Task: estimate the ML-r2SCAN on a learned potential's paths result for Tl vacancy migration in thallium(I) phosphate (Tl3PO4) (P-3m1, #164) (ion charge: 1, path: the easiest).
Answer: migration barrier 0.37 eV

Q: What does ML-r2SCAN+rVV10 on a learned potential's paths give for interstitial Sn diffusion in tantalum tin antimonide Ta12Sn3Sb (Pmmm, #47) (path: the easiest)?
A: The migration barrier is 0.62 eV.

Q: What does ML-HSE06 on a learned potential's paths give for O vacancy migration in B3O8Re (Amm2, #38) (ion charge: -2, path: the easiest)?
A: The migration barrier is 1.09 eV.

Q: What does ML-r2SCAN on a learned potential's paths give for Ge migration by the vacancy mechanism in Sr2Ge3Si (Fmmm) (path: the easiest)?
A: The migration barrier is 0.50 eV.

Task: estimate the ML-HSE06 on a learned potential's paths result for Tl migration by the vacancy mechanism in TlSn5Cl11 (C2/m) (charge: 1, path: the easiest).
Answer: migration barrier 0.78 eV

Task: estimate the ML-r2SCAN on a learned potential's paths result for Fe vacancy migration in intermetallic ZrFe2 (Fd-3m, #227) (path: the easiest).
Answer: migration barrier 1.15 eV

Task: estimate the ML-HSE06 on a learned potential's paths result for Fe vacancy migration in iron titanium tin oxide FeTiSnO6 (P21, #4) (ion charge: 3, path: the easiest).
Answer: migration barrier 1.89 eV

Task: estimate the ML-HSE06 on a learned potential's paths result for Sc migration by the vacancy mechanism in Sc3O3(PO4) (R3m) (charge: 3, path: the easiest).
Answer: migration barrier 1.57 eV

Q: What does ML-HSE06 on a learned potential's paths give for O vacancy migration in magnesium vanadium oxide Mg7VO8 (Fm-3m, #225) (ion charge: -2, path: the easiest)?
A: The migration barrier is 2.74 eV.

Task: estimate the ML-r2SCAN on a learned potential's paths result for Sc vacancy migration in praseodymium scandium indium oxide PrSc15In16O48 (R3, #146) (ion charge: 2, path: the easiest).
Answer: migration barrier 2.57 eV

Q: What does ML-HSE06 on a learned potential's paths give for Si vacancy migration in ordered Ge0.5Si0.5C (P3m1, #156) (path: the easiest)?
A: The migration barrier is 2.51 eV.

Task: estimate the ML-r2SCAN on a learned potential's paths result for O vacancy migration in pyrochlore dysprosium ruthenate (ion charge: -2, path: the easiest).
Answer: migration barrier 0.74 eV

Task: estimate the ML-r2SCAN on a learned potential's paths result for Zn migration by the vacancy mechanism in CaZn (Pm-3m) (path: the easiest).
Answer: migration barrier 0.82 eV

Q: What does ML-HSE06 on a learned potential's paths give for Sb vacancy migration in AlCaO6SbSr (Pc, #7) (ion charge: 2, path: the easiest)?
A: The migration barrier is 2.95 eV.

Q: What does ML-r2SCAN on a learned potential's paths give for N vacancy migration in C19H20INO3 (P1, #1) (ion charge: 2, path: the easiest)?
A: The migration barrier is 1.23 eV.

Task: estimate the ML-r2SCAN on a learned potential's paths result for interstitial Ga diffusion in intermetallic Hf3ZnGa3 (C2/m, #12) (path: the easiest).
Answer: migration barrier 0.52 eV

Task: estimate the ML-r2SCAN+rVV10 on a learned potential's paths result for Sr migration by the vacancy mechanism in SrAuAs (P63/mmc) (path: the easiest).
Answer: migration barrier 1.89 eV

Task: estimate the ML-r2SCAN on a learned potential's paths result for La vacancy migration in intermetallic La2Al (Pnma, #62) (path: the easiest).
Answer: migration barrier 0.39 eV

Task: estimate the ML-r2SCAN on a learned potential's paths result for Ba vacancy migration in ordered Ba0.8Ca0.2Mg (P4/mmm, #123) (path: the easiest).
Answer: migration barrier 0.46 eV

Q: What does ML-r2SCAN+rVV10 on a learned potential's paths give for Ca migration by the interstitial mechanism in Ca3RhSb2 (Pnma) (path: the easiest)?
A: The migration barrier is 0.45 eV.

Q: What does ML-r2SCAN on a learned potential's paths give for N vacancy migration in titanium manganese nitride Ti7MnN8 (C2/c, #15) (path: the easiest)?
A: The migration barrier is 3.12 eV.

Task: estimate the ML-r2SCAN+rVV10 on a learned potential's paths result for interstitial Zn diffusion in ordered ZnTe0.75S0.25 (P-43m, #215) (ion charge: 2, path: the easiest).
Answer: migration barrier 0.47 eV

Task: estimate the ML-r2SCAN on a learned potential's paths result for Ni migration by the vacancy mechanism in YMg2Ni9 (R-3m) (path: the easiest).
Answer: migration barrier 1.23 eV